Surrogate-model predictions

NiAl(110) deposited on tetragonal BaTiO3(110) by ML-r2SCAN+rVV10 (remark: this method failed a lab check: work of separation) -> work of separation 1.34 J/m²
ScRh3(111) deposited on DyH2(111) by ML-r2SCAN+rVV10 -> work of separation 2.64 J/m²
Te(10-10) deposited on Cu2CdSnTe4(001) by ML-r2SCAN+rVV10 -> work of separation 0.33 J/m²
R-3m CuCrO2(1-102) on I-42d AgAlS2(101) by ML-r2SCAN+rVV10 -> work of separation 1.43 J/m²
P4/mmm FePt(001) on Pm-3m FeNi3(111) by ML-r2SCAN+rVV10 -> work of separation 4.62 J/m²
Sn(110) deposited on K2MgH4(001) by ML-r2SCAN+rVV10 (remark: this method failed a lab check: work of separation) -> work of separation 0.35 J/m²
SrSn(001) deposited on AgScSe2(10-10) by ML-r2SCAN+rVV10 (remark: this method failed a lab check: work of separation) -> work of separation 1.01 J/m²
Bi2Ir2O7(111) deposited on Mg2Sn(111) by ML-r2SCAN+rVV10 (remark: this method failed a lab check: work of separation) -> work of separation 2 J/m²
Cmcm SrSn(001) on P-6m2 TaN(11-20) by ML-r2SCAN+rVV10 -> work of separation 2.11 J/m²
P63/mmc V2GaC(0001) on P6/mmm CoSn(20-21) by ML-r2SCAN+rVV10 -> work of separation 4.17 J/m²
TiSe2(0001) deposited on In(101) by ML-r2SCAN+rVV10 -> work of separation 0.62 J/m²
Pm-3m TmAu(110) on Fm-3m Rb2SnCl6(110) by ML-r2SCAN+rVV10 (remark: this method failed a lab check: work of separation) -> work of separation 1.58 J/m²
V(110)/Si-terminated W5Si3(110) (W5Si3 type) by ML-r2SCAN+rVV10 (remark: this method has passed no lab check, and failed one on pairs that react) -> work of separation 4.77 J/m²
cubic ZrO2(110) deposited on AlSb(110) by ML-r2SCAN+rVV10 -> work of separation 1.31 J/m²
Cd(0001)/ZrC(110) (rock salt type) by ML-r2SCAN+rVV10 (remark: this method has passed no lab check, and failed one on pairs that react) -> work of separation 2.32 J/m²
Ni3P(100) deposited on ZnRh2O4(100) by ML-r2SCAN+rVV10 (remark: this method failed a lab check: work of separation) -> work of separation 2.73 J/m²
ZrTe3(001) deposited on YP(100) by ML-r2SCAN+rVV10 -> work of separation 0.7 J/m²
Mo3B2(201) deposited on In(101) by ML-r2SCAN+rVV10 -> work of separation 2.38 J/m²
P6/mmm YCu5(11-21) on P63/mmc Co(0001) by ML-r2SCAN+rVV10 -> work of separation 3.31 J/m²
CoGa(110) deposited on NdRhO3(001) by ML-r2SCAN+rVV10 (remark: this method failed a lab check: work of separation) -> work of separation 2.28 J/m²
CdO(100) deposited on CaO(100) by ML-r2SCAN+rVV10 -> work of separation 2 J/m²
SrTl(111) deposited on Tc(0001) by ML-r2SCAN+rVV10 -> work of separation 2.3 J/m²
Fm-3m Cu(110) on Pnma Ni2Si(100) by ML-r2SCAN+rVV10 -> work of separation 3.97 J/m²
AlO2H(100) deposited on RuAs2(010) by ML-r2SCAN+rVV10 -> work of separation 0.27 J/m²